Rb2Mn2S5 (space group C2), (100) surface; ML-r2SCAN; surface energy σ 0.14 J m-2
CuNi$_{4}$P$_{6}$ (space group I$\bar{4}$2m); ML-r2SCAN; plasma frequency 3.31 eV
Sr$_{2}$In$_{2}$O$_{5}$ (space group C2/m), lithium-for-strontium substitution (Li$_{\mathrm{Sr}}$); ML-DD-RSH-CAM (remark: further charges may be stable); acceptor ionization energy (0/-) 1.77 eV
amorphous Y50Si44Zn6 oxide; ML-r2SCAN (remark: a learned potential made the glass); ε$_{s}$ 11.5
a-Y–Sr–O–N (37.6 at.% Y, 9.4 at.% Sr, 27.6 at.% O and 25.5 at.% N); ML-r²SCAN with HSE06's shift (remark: a learned potential made the glass; this method failed a lab check); estimated Tauc optical gap 2.76 eV
LaNiAsO (space group P4/nmm); ML-r2SCAN (remark: without LO-TO splitting); highest Γ-point phonon frequency 412 cm-1
MnAl2Sn (space group P-1), (001) surface; ML-r2SCAN; electron work function 4.34 eV
amorphous silicon-antimony-tellurium (5 at.% Si, 55 at.% Sb and 40 at.% Te); ML-r²SCAN+rVV10 (remark: a learned potential made the glass); formation energy E$_{f}$ 0.06 eV/atom
a-MoBN (atomic ratio Mo:B:N = 84:12:4); ML-r2SCAN (remark: a learned potential made the glass; the modulus is about 15% above a fully relaxed glass's); Young's modulus 196 GPa
CoAu$_{2}$Mo$_{2}$Po$_{5}$ (space group P$\bar{1}$); ML-r²SCAN+rVV10; estimated band gap 0.00 eV
ZrB2P2 (space group P-6m2), neutral B vacancy, B-rich; ML-r2SCAN; defect formation enthalpy ΔH$_{f}$ 0.76 eV
SrCaCuH5 (space group Ama2); ML-r²SCAN+rVV10; electron effective mass 0.69 m_0
BiO(OCs) (space group Cmc2$_{1}$); ML-r²SCAN+U+rVV10 (remark: without LO-TO splitting); highest Γ-point phonon frequency 623 cm-1
ScTi$_{9}$Te$_{9}$ (space group P$\bar{1}$), ($\bar{1}$21)-oriented surface; ML-r2SCAN; electron work function 3.70 eV
Sb2GeNH3F14 (space group P21/m); ML-r²SCAN+rVV10; electron effective mass 0.94 m_0
Li$_{4}$HfTiSe$_{4}$S$_{2}$ (space group P$\bar{1}$), ($\bar{1}$21)-oriented surface; ML-r²SCAN+rVV10; VBM depth below vacuum 5.68 eV